Task: estimate the ML-r2SCAN+rVV10 result for Nb2NiSe4Te2 [C2/m].
Answer: reflectance (450 nm) 38.4 %

Q: What does ML-r²SCAN give for the iridium sulfide IrS$_3$ [I$\bar{4}$]?
A: The Young's modulus is 113 GPa.

Task: estimate the ML-r²SCAN result for a v$_\text{Pt}^{×}$ center in nickel platinum boride NiPt$_2$B [P6$_2$22] (Pt-rich chemical potentials).
Answer: change of net moment 0.00 μB

Task: estimate the ML-r²SCAN result for intermetallic NiCu$_3$Al$_4$ [Im$\bar{3}$m].
Answer: predicted band gap with spin-orbit coupling 0.00 eV

Q: What does ML-r²SCAN give for the barium yttrium sulfide BaYS$_2$ [P4/mmm]?
A: The reflectance (650 nm) is 20.2 %.

Task: estimate the ML-r²SCAN result for a v$_\text{Ga}^{×}$ center in intermetallic Zn$_5$Ga$_4$ [P6$_3$/mcm] (Ga-rich chemical potentials).
Answer: unrelaxed formation energy 0.469 eV

Task: estimate the ML-r2SCAN + spin-orbit coupling result for Ca6Se5S [C2/m].
Answer: r2SCAN gap with the coupling 2.37 eV

Q: What does ML-r2SCAN with HSE06's shift give for Hf$_{0.42}$Al$_{0.38}$Si$_{0.2}$O$_{1.81}$ glass (remark: a learned potential made the glass; this method failed a lab check)?
A: The refractive index at 633 nm is 1.832.

Task: estimate the ML-r²SCAN result for intermetallic CaGa$_8$ [I4/mmm].
Answer: resistivity times mean free path along best axis 10.2 ×10⁻¹⁶ Ω m²

Q: What does ML-r2SCAN+rVV10 give for the scandium titanium chromium nitride Sc$_3$Ti$_3$Cr$_8$N$_2$ [P4mm]?
A: The density is 5.36 g/cm³.

Task: estimate the ML-r²SCAN result for Co$_2$(AsO$_4$)(OH) [P$\bar{1}$].
Answer: elastic constant (C66) 37.3 GPa

Q: What does ML-HSE06 give for MnB$_2$O$_4$ [Pccn]?
A: The largest atomic moment is 4.3 μB.